Approximate values from a learned model for real and hypothetical materials (not calculations):

With ML-r²SCAN, we obtain for the neutral Ga vacancy in Ag3Ga7Zn8Te12S8 (space group P1) (Ga-rich) a total magnetic moment change ΔM of 0.85 μ_B.

With ML-r²SCAN, we obtain for GaZnCa6 (space group I4/mmm) a maximum plasma energy ħω_p of 3.76 eV.